Machine-learned estimates follow: all values approximate what the named method would give, and none is a calculation or measurement. Some random noise has been added.

For a single Fe interstitial at an interface site in the TiAl2/Si(100) stack (remark: an idealized interface), the energy of segregation (dopant at the optimal interface site minus dopant in the semiconductor) at the surrogate DFT (r2SCAN) level of theory is -2.6 eV.
Using surrogate DFT (r2SCAN), we find that the dopant segregation energy (positive if the dopant prefers the semiconductor interior to every interface site) for one Ni atom in an interstitial position placed at the HfRh-on-Si(100) interface (remark: an idealized interface) is -1.38 eV.
The short answer is that the surrogate DFT (r2SCAN) segregation energy (negative when the best interface site is more stable than a site inside the semiconductor) for the Te_Si substitutional defect in the interfacial region of Ti/Si(100) (remark: an idealized interface) is -1.4 eV.
Here the best-site segregation energy for substitutional Se on the Si site placed at the ZrGe2-on-SiGe(110) interface (remark: an idealized interface) is given by surrogate DFT (r2SCAN) as -2.3 eV.
Using surrogate DFT (r2SCAN), we find that the segregation energy (minimum dopant energy over interface sites minus its energy within the semiconductor) for the Pt2Ge/Si(111) interface with the Pd_i defect (remark: an idealized interface) is about -1.30 eV.
Surrogate DFT (r2SCAN) puts the segregation energy per dopant atom for a single vanadium interstitial at the interface between Sb and Ge(110) (remark: an idealized interface) at -1.14 eV.
If you need the interface segregation energy (lowest-energy interface site minus semiconductor bulk site) for substitutional As on the Si site at the interface that Si(111) forms with CoSi (remark: an idealized interface), surrogate DFT (r2SCAN) gives -1.0 eV.
Property: best-site segregation energy (interface minus semiconductor interior); system: B occupying one Si site located at the SiGe(110)/Pt2Si (ThH2 type) boundary (remark: an idealized interface); surrogate DFT (r2SCAN) value: 0.6 eV.
The predicted interfacial dopant segregation energy for interstitial O at the interface between Ru and Si(110) (remark: an idealized interface), using surrogate DFT (r2SCAN), is -0.41 eV.
Applied to the ScRu/Si(100) heterointerface hosting the N interstitial (remark: an idealized interface), surrogate DFT (r2SCAN) gives the segregation energy (best interface site versus semiconductor bulk, negative values favour pile-up) as -1.8 eV.
For a system consisting of N on a host lattice site located at the Si(111)/Pt (fcc) boundary (remark: an idealized interface), the surrogate DFT (r2SCAN) segregation energy (negative when the best interface site is more stable than a site inside the semiconductor) is -2.03 eV.
The segregation energy per dopant atom that surrogate DFT (r2SCAN) assigns to a substitutional P atom at an interface site in the NbC/SiGe(110) stack (remark: an idealized interface) is -2.1 eV.
Property: minimum segregation energy (interface minus semiconductor interior, at the most favourable site); system: a single H interstitial at the Ge(110) face beneath a layer of TiSi (remark: an idealized interface); surrogate DFT (r2SCAN) value: -1.56 eV.
The solute segregation energy (energy with the dopant at its preferred interface site less that with it in the semiconductor) obtained with surrogate DFT (r2SCAN) for one Cl atom in an interstitial position at the boundary between Si(110) and a film of TiCu2Al (remark: an idealized interface) is -2.1 eV.
Going by surrogate DFT (r2SCAN), the interface segregation energy for a substitutional N atom at the Si(111) face beneath a layer of YRh (relaxed from COD 2310893) (remark: an idealized interface) should be about -3.0 eV.
